Calculated results with some random noise added

[approximate HSE06 hybrid DFT] 4H-silicon carbide, O_i–N_i complex (remark: N_i–O_i can rearrange into a lower defect; the host may rearrange around N_i–O_i(+1); N_i can rearrange into a lower defect): binding energy of the complex (EF at midgap, positive = bound) = 1.63 eV
[approximate r2SCAN meta-GGA] hexagonal lanthanum(III) oxide, diffusion of O-site S via O vacancies, q=+2: Em in the (0 0 1) plane = 1.86 eV
[approximate HSE06 hybrid DFT] 2H-molybdenum(IV) sulfide, V_Mo–Ta_Mo complex: binding energy of the complex (Ta_Mo^-1 + V_Mo^0 + h⁺ → (Ta_Mo–V_Mo)^0, positive = bound) = 0.74 eV
[approximate HSE06 hybrid DFT] α-quartz germanium oxide, interstitial N (N_i) diffusion, q=+3: migration energy along [0 0 1] = 0.81 eV
[approximate HSE06 hybrid DFT] zinc-blende GaAs (F-43m), C on As's site next to In on Ga's site: binding energy of the complex (C_As^-1 + In_Ga^0 → (C_As–In_Ga)^-1, positive = bound) = -0.55 eV
[approximate HSE06 hybrid DFT] α-Al2O3 (R-3c), Ga on Al's site next to interstitial H: binding energy of the complex (Ga_Al^0 + H_i^-1 → (Ga_Al–H_i)^-1, positive = bound) = 0.46 eV
[approximate r2SCAN meta-GGA] zincblende cadmium telluride, interstitial B (B_i) diffusion, q=+3: migration barrier for 3D diffusion = 1.71 eV
[approximate HSE06 hybrid DFT] monoclinic hafnium dioxide (P21/c), N_O–Al_Hf complex (remark: Al_Hf–N_O(+4) has rearranged away from the named sites): binding energy of the complex (Al_Hf^0 + N_O^+4 → (Al_Hf–N_O)^+4, positive = bound) = 3.61 eV
[approximate HSE06 hybrid DFT] quartz (silicon dioxide) (P3221), H_i–Al_Si complex (remark: Al_Si–H_i(-2) is lower with its parts further apart): (0/-2) level relative to the valence band maximum = 6.75 eV
[approximate HSE06 hybrid DFT] bixbyite indium sesquioxide, Zr_In–Mg_In complex: binding energy of the complex (neutral pair from neutral constituents, positive = bound) = 2.98 eV
[approximate HSE06 hybrid DFT] HZO (Pc), W_Hf–Sc_Hf complex, an ordered alloy (remark: some electrons of Sc_Hf–W_Hf(-4) may be the host's own; some electrons of W_Hf(-3) may be the host's own): binding energy of the complex (Sc_Hf^-1 + W_Hf^-3 → (Sc_Hf–W_Hf)^-4, positive = bound) = -0.27 eV
[approximate HSE06 hybrid DFT] monoclinic gallia, H_i–N_O complex (remark: N_O–H_i(+5) may not be converged): (+5/+3) level relative to the valence band maximum = 0.81 eV
[approximate HSE06 hybrid DFT] zincblende SiGe, Sn_Ge–C_Si complex, an ordered alloy (remark: C_Si–Sn_Ge(0) can rearrange into a lower defect; C_Si(0) can rearrange into a lower defect; Sn_Ge(0) can rearrange into a lower defect): binding energy of the complex (C_Si^0 + Sn_Ge^0 → (C_Si–Sn_Ge)^0, positive = bound) = 0.34 eV
[approximate HSE06 hybrid DFT] rhombohedral perovskite lanthanum aluminum oxide, V_O–V_Al complex (remark: the host may rearrange around v_Al–v_O(+3); the host may rearrange around v_Al(+2); a lower state of v_Al(+2) may be missing): binding energy of the complex (EF at the VBM, positive = bound) = 0.65 eV
[approximate HSE06 hybrid DFT] h-boron nitride, C_B–Al_B complex (remark: some electrons of Al_B–C_B(-2) may be the host's own; the host may rearrange around Al_B–C_B(-2); some electrons of Al_B(-2) may be the host's own): binding energy of the complex (Al_B^-2 + C_B^0 → (Al_B–C_B)^-2, positive = bound) = -0.06 eV
[approximate HSE06 hybrid DFT] wurtzite aluminum nitride (P63mc), Si_Al–Si_Al complex: binding energy of the complex (EF at the CBM, positive = bound) = 0.74 eV
[approximate HSE06 hybrid DFT] zircon-type hafnium orthosilicate, N_O–Al_Si complex: binding energy of the complex (Al_Si^-1 + N_O^-1 → (Al_Si–N_O)^-2, positive = bound) = -1.21 eV
[approximate r2SCAN meta-GGA] fluorite-type nickel disilicide, diffusion of Ni-site Ge via Ni vacancies (remark: In r2SCAN the search met a form with two or more host atoms on other elements' sites, 3.1 eV under the path's top): migration barrier for 3D diffusion = 3.57 eV
[approximate HSE06 hybrid DFT] cubic indium(III) phosphide (F-43m), Cd_In–Be_In complex (remark: the host may rearrange around Be_In–Cd_In(0)): (0/-2) level relative to the valence band maximum = -0.21 eV
[approximate HSE06 hybrid DFT] MgO (Fm-3m), vacancy of Mg next to interstitial H: binding energy of the complex (neutral pair from neutral constituents, positive = bound) = 7.2 eV
[approximate HSE06 hybrid DFT] α-calcium fluoride, O_F center (remark: the host may rearrange around O_F(+2); the host may rearrange around O_F(+1)): (+2/+1) level relative to the valence band maximum = 1.32 eV
[approximate HSE06 hybrid DFT] beta-Si3N4 (P63/m), Ge on Si's site: (0/-2) level's depth below the conduction band minimum = 0.81 eV
[approximate HSE06 hybrid DFT] c-silicon, Ga_Si–Al_Si complex: (0/-1) level relative to the valence band maximum = 1.06 eV
[approximate HSE06 hybrid DFT] wurtzite gallium(III) nitride (P63mc), Fe_Ga–C_N complex (remark: C_N–Fe_Ga(+3) has rearranged away from the named sites; the host may rearrange around C_N(+3)): binding energy of the complex (C_N^+3 + Fe_Ga^0 → (C_N–Fe_Ga)^+3, positive = bound) = 1.45 eV
[approximate HSE06 hybrid DFT] bulk 2H-tungsten diselenide, diffusion of Se-site N via Se vacancies, q=+1: Em in the (0 0 1) plane = 3.73 eV
[approximate r2SCAN meta-GGA] Si2N2O (Cmc21), Ga migration by the interstitial mechanism, orthorhombic, charge +1: migration energy along [0 0 1] = 0.92 eV
[approximate HSE06 hybrid DFT] ZnSe (F-43m), Au migration by the interstitial mechanism, zinc-blende, charge +1: migration barrier for 3D diffusion = 0.25 eV
[approximate HSE06 hybrid DFT] 2H-WS2 (P63/mmc), N on S's site next to Nb on W's site: (0/-1) level relative to the valence band maximum = -0.06 eV
[approximate HSE06 hybrid DFT] ordered zincblende GaInAs2, interstitial Ru (Ru_i) diffusion, q=+1, unpaired electrons: 1 (remark: The search reached its limit of time before it had tried every likely hop, so a lower path is likelier than usual): Em in the (0 0 1) plane = 0.24 eV
[approximate HSE06 hybrid DFT] cubic scandium(III) oxide, Si_Sc–Si_Sc complex: (0/-2) level relative to the valence band maximum = 4.89 eV
[approximate r2SCAN meta-GGA] SrTiO3 (I4/mcm), In migration by the interstitial mechanism, tetragonal, charge +3: migration barrier for 3D diffusion = 0.61 eV
[approximate HSE06 hybrid DFT] wurtzite ZnO (P63mc), vacancy of Zn next to a vacancy of Zn (remark: the host may rearrange around v_Zn–v_Zn(-1)): binding energy of the complex (V_Zn^-1 + V_Zn^0 → (V_Zn–V_Zn)^-1, positive = bound) = 1.38 eV